Surrogate-model predictions

## rhombohedral perovskite LaAlO3, substitutional indium impurity at the aluminum site neighboring a substitutional phosphorus impurity at the lanthanum site
ML-estimated hybrid DFT (HSE06) results
remark: shallow levels aren't counted
transition level above valence band (0/-2): 4.12 eV

## o-HfO2 [Pca21], vacant hafnium site neighboring a potassium interstitial defect
ML-hybrid DFT (HSE06) results
remark: shallow levels aren't counted
transition level above valence band (+1/-1): 1.46 eV

## α-Al2O3 [R-3c], Be on Al's site next to Si on O's site
surrogate hybrid DFT (HSE06) results
remark: shallow levels aren't counted
transition level above valence band (+1/-1): 3.88 eV

## Si, chromium interstitial defect neighboring a sodium interstitial defect
ML-estimated hybrid DFT (HSE06) results
remark: shallow levels aren't counted
transition level above valence band (+2/+1): 0.66 eV

## molybdenite (MoS2) [P63/mmc], substitutional chlorine impurity at the sulfur site neighboring a substitutional gallium impurity at the molybdenum site
ML-predicted hybrid DFT (HSE06) results
remark: shallow levels aren't counted
transition level above valence band (0/-1): 0.05 eV

## ceria (CeO2) [Fm-3m], substitutional phosphorus impurity at the oxygen site neighboring a substitutional zirconium impurity at the cerium site
ML-predicted hybrid DFT (HSE06) results
remark: shallow levels aren't counted
transition level above valence band (+5/+3): 1.69 eV

## bixbyite In2O3 [Ia-3], substitutional sodium impurity at the indium site neighboring a substitutional sulfur impurity at the oxygen site
ML-hybrid DFT (HSE06) results
remark: shallow levels aren't counted
transition level above valence band (+2/0): 1.79 eV

## zinc-blende ZnSe [F-43m], Y on Zn's site next to interstitial Ni
ML-predicted hybrid DFT (HSE06) results
remark: shallow levels aren't counted
transition level above valence band (+2/+1): 0.6 eV